Estimates, from a fitted model

Columns: ML-estimated band gap [eV]; ML-estimated Debye temperature θ_D [K]
TiNiW$_{0.0277}$Mo$_{0.0003}$O$_{3}$ is 2.51 591
Tb3GaS6 is 2.76 290
Hf2Se5 is 1.02 199
sodium zinc tin sulfide (Na$_{2}$Zn$_{3}$Sn$_{2}$S$_{8}$) is 2.76 237
Ba0.83Sr0.17MnO3 [R-3m] is 2.23 417
calcium indium phosphide (Ca$_{3}$In$_{2}$P$_{4}$) is 1.48 322
YSeI is 3.00 170
ZnIn$_{4}$As$_{4}$Se is 0.67 240
InSn$_{3}$Te$_{4}$Cl [I4/mcm, tetragonal] is 0.73 167
SrTa$_{2}$P$_{2}$O$_{11}$ is 4.05 420
Li$_{0.79}$Cu$_{1.21}$ZnSnS$_{4}$ is 1.77 313
LiHfCu3Te4 is 1.74 187
Cs$_{2}$AgBiBr$_{5.3}$I$_{0.7}$ is 2.23 134
potassium zinc indium sulfide (K$_{3}$Zn$_{3}$InS$_{6}$) is 3.32 253
zirconium palladium sulfide (Zr$_{2}$PdS$_{6}$) is 1.21 259
EuErAgS3 is 2.02 241
SeO is 3.07 189
ZnCs2P2S6 is 3.63 171
Li$_{0.95}$O$_{0.05}$Ge$_{2}$N$_{3}$ is 3.93 636
ZnY$_{2}$Se$_{3.6}$Te$_{0.4}$ is 1.61 234
niobium silver selenide (NbAg$_{3}$Se$_{4}$) is 2.05 159
Rb$_{3}$Bi$_{2}$Br$_{0.3}$Cl$_{8.7}$ [Pnma, orthorhombic] is 2.98 156
silver calcium gold fluoride (Ag$_{0.7}$Ca$_{0.3}$AuF$_{4}$) is 2.56 191
Ti$_{0.8}$Si$_{0.2}$O$_{2}$ is 3.25 649